These calculated values have been blurred a little, so none is exact

beta-Ga2O3 in C2/m, F in place of one O atom paired with a F atom occupying an O site by approximate HSE06 (remark: at or just beyond a band edge in HSE06) => +2/0 ionization level above the VBM 4.32 eV
monoclinic HfO2 in P21/c, complex of N at an O site and Ta at a Hf site by approximate HSE06 => thermodynamic +3/0 level above the valence band 1.07 eV
silicon, Au_Si-Fe_i pair by approximate HSE06 => +1/0 charge-state transition energy above the VBM -0.18 eV